ML-r²SCAN with HSE06 band edges predicts that interstitial O in SnHfO4 (I41md) (in the growth that favours it most) (remark: further charges may be stable) has a formation energy for EF in the middle of the band gap of 3.21 eV.
ML-r²SCAN+rVV10 with HSE06 band edges gives a Tb atom occupying a Nd lattice site (Tb_{Nd}) in TlNdS2 (R-3m) (in the growth environment that most promotes this defect) (remark: further charges may be stable) a formation energy for EF in the middle of the band gap of -0.02 eV.
an ML model of the study of a defect (r²SCAN+rVV10, against HSE06's band edges) gives a Cr atom occupying a Ge lattice site (Cr_{Ge}) in ordered GeTe0.25Se0.75 (Pmn2_1) (remark: further charges may be stable) a defect formation energy at mid-gap under the most favorable growth conditions of 0.67 eV.
an ML model of the study of a defect (r²SCAN, against HSE06's band edges) gives a F atom occupying a S lattice site (F_{S}) in Ag2CdSiS4 (I-42m) (remark: further charges may be stable) a defect formation energy at mid-gap under the most favorable growth conditions of 1.19 eV.
ML-r²SCAN with HSE06 band edges gives a Pt vacancy (V_{Pt}) in Ti2Pt2AlSb (I-42d) (in the growth environment that most promotes this defect) (remark: further charges may be stable) a formation energy for EF in the middle of the band gap of 2.13 eV.
ML-r²SCAN with HSE06 band edges gives a P interstitial (P_{i}) in BaSi7P10 (P1) (in the growth environment that most promotes this defect) (remark: further charges may be stable) a formation energy for EF in the middle of the band gap of 1.31 eV.
ML-r²SCAN with HSE06 band edges predicts that a N atom occupying a P lattice site (N_{P}) in CdP2 (P4_32_12) (in the growth environment that most promotes this defect) (remark: further charges may be stable) has a formation energy for EF in the middle of the band gap of 1.74 eV.
ML-r²SCAN with HSE06 band edges predicts that Mg on Be's site in Be2Si5N8 (P21/m) (in the growth that favours it most) (remark: further charges may be stable) has a formation energy for EF in the middle of the band gap of 0.86 eV.
ML-r²SCAN+rVV10 with HSE06 band edges predicts that a Cu vacancy (V_{Cu}) in AgCuAl2Se4 (I-4) (in the growth environment that most promotes this defect) (remark: further charges may be stable) has a formation energy for EF in the middle of the band gap of -0.36 eV.
ML-r²SCAN with HSE06 band edges predicts that Ag vacancy in AgGaCS4 (I-4) (in the growth that favours it most) (remark: further charges may be stable) has a formation energy for EF in the middle of the band gap of -0.31 eV.
an ML model of the study of a defect (r²SCAN, against HSE06's band edges) predicts that Ta on Ti's site in Ti2ON2 (P1) (remark: further charges may be stable) has a defect formation energy at mid-gap under the most favorable growth conditions of -0.56 eV.
ML-r²SCAN with HSE06 band edges predicts that Ga on Sn's site in CaGa2SnP4O16 (I4mm) (in the growth that favours it most) (remark: further charges may be stable) has a formation energy for EF in the middle of the band gap of 0.16 eV.
ML-r²SCAN with HSE06 band edges gives a P atom occupying a S lattice site (P_{S}) in chalcopyrite CuBS2 (in the growth environment that most promotes this defect) (remark: further charges may be stable) a formation energy for EF in the middle of the band gap of 0.79 eV.
ML-r²SCAN with HSE06 band edges predicts that a vanadium interstitial in SrHf2AlVO9 (P-1) (in the growth environment that most promotes this defect) (remark: further charges may be stable) has a formation energy for EF in the middle of the band gap of 0.42 eV.
an ML model of the study of a defect (r²SCAN+rVV10, against HSE06's band edges) gives a Li atom occupying a Cd lattice site (Li_{Cd}) in Cd3Se2S (P3m1) (remark: further charges may be stable) a defect formation energy at mid-gap under the most favorable growth conditions of 0.35 eV.
ML-r²SCAN with HSE06 band edges gives a Ce atom occupying a Ca lattice site (Ce_{Ca}) in Ca6SnO8 (Fm-3m) (in the growth environment that most promotes this defect) (remark: further charges may be stable) a formation energy for EF in the middle of the band gap of -0.11 eV.
ML-r²SCAN with HSE06 band edges predicts that interstitial H (H_{i}) in ordered AgIn0.5Ga0.5S2 (I-4) (in the growth environment that most promotes this defect) (remark: further charges may be stable) has a formation energy for EF in the middle of the band gap of 1.13 eV.
ML-r²SCAN with HSE06 band edges predicts that a C atom occupying an O lattice site (C_{O}) in ZrO2 (P2_1/c) (in the growth environment that most promotes this defect) (remark: further charges may be stable) has a formation energy for EF in the middle of the band gap of 3.68 eV.
ML-r²SCAN with HSE06 band edges predicts that a Ni atom occupying an Al lattice site (Ni_{Al}) in AlAs (P6_3mc) (in the growth environment that most promotes this defect) (remark: further charges may be stable) has a formation energy for EF in the middle of the band gap of 1.47 eV.
ML-r²SCAN with HSE06 band edges gives a N atom occupying an O lattice site (N_{O}) in cubic HfV2O7 (Pa-3) (in the growth environment that most promotes this defect) (remark: further charges may be stable) a formation energy for EF in the middle of the band gap of 3.65 eV.
ML-r²SCAN+rVV10 with HSE06 band edges gives an Y antisite on the Mn site in Y4Cu6MnS10 (P-42m, no. 111) (in the growth that favours it most) (remark: further charges may be stable) a formation energy for EF in the middle of the band gap of 1.61 eV.
ML-r²SCAN with HSE06 band edges predicts that a Hf interstitial (Hf_{i}) in MgHfO3 (R-3) (in the growth environment that most promotes this defect) (remark: further charges may be stable) has a formation energy for EF in the middle of the band gap of -0.33 eV.
an ML model of the study of a defect (r²SCAN, against HSE06's band edges) gives interstitial B (B_{i}) in CuInSnSe4 (I-4) (remark: further charges may be stable) a defect formation energy at mid-gap under the most favorable growth conditions of 2.52 eV.
ML-r²SCAN with HSE06 band edges predicts that a Ge atom occupying a P lattice site (Ge_{P}) in LiBeP (P4/nmm) (in the growth environment that most promotes this defect) (remark: further charges may be stable) has a formation energy for EF in the middle of the band gap of 0.77 eV.
an ML model of the study of a defect (r²SCAN, against HSE06's band edges) predicts that interstitial Ca (Ca_{i}) in ordered Cd0.25Zn0.75Te (I-42m) (remark: further charges may be stable) has a defect formation energy at mid-gap under the most favorable growth conditions of 2.11 eV.
ML-r²SCAN+rVV10 with HSE06 band edges gives a Te vacancy (V_{Te}) in ordered CdTe0.5Se0.5 (R3m) (in the growth environment that most promotes this defect) (remark: further charges may be stable) a formation energy for EF in the middle of the band gap of 1.23 eV.
an ML model of the study of a defect (r²SCAN, against HSE06's band edges) gives a Zr atom occupying a Nb lattice site (Zr_{Nb}) in BiNbO4 (C2/c) (remark: further charges may be stable) a defect formation energy at mid-gap under the most favorable growth conditions of -0.41 eV.
ML-r²SCAN with HSE06 band edges predicts that interstitial Na (Na_{i}) in xenotime TbPO4 (in the growth environment that most promotes this defect) (remark: further charges may be stable) has a formation energy for EF in the middle of the band gap of 1.76 eV.
ML-r²SCAN with HSE06 band edges predicts that an Ac interstitial (Ac_{i}) in Na2AcPuO6 (P2_1/c) (in the growth environment that most promotes this defect) (remark: further charges may be stable) has a formation energy for EF in the middle of the band gap of 2.14 eV.
ML-r²SCAN+rVV10 with HSE06 band edges predicts that antisite S on the P sublattice (S_{P}) in OsPS (P2_1/c) (in the growth environment that most promotes this defect) (remark: further charges may be stable) has a formation energy for EF in the middle of the band gap of 0.46 eV.
an ML model of the study of a defect (r²SCAN+rVV10, against HSE06's band edges) gives interstitial Ir (Ir_{i}) in PdSiSe3 (C2/m) (remark: further charges may be stable) a defect formation energy at mid-gap under the most favorable growth conditions of 2.91 eV.
ML-r²SCAN+rVV10 with HSE06 band edges predicts that interstitial H in NbS3 (P-1) (in the growth that favours it most) (remark: further charges may be stable) has a formation energy for EF in the middle of the band gap of 1.37 eV.